SrAg10GeP2S14 [P4/nmm] / ML-r2SCAN+rVV10 / m*_DOS,h: 1.6 m_0
C6H8CuN6O8 [P2_1/c] / ML-r2SCAN + spin-orbit coupling / coefficient α of the linear-in-k spin splitting in the conduction band: 0.000 eV Å
RbYCdCl6 [P-31c] / ML-r2SCAN+rVV10 / effective mass of electrons in the (001) plane: 0.8 m_0
Sc3GaPt2 [Cmmm] / ML-r2SCAN meta-GGA / C33: 168 GPa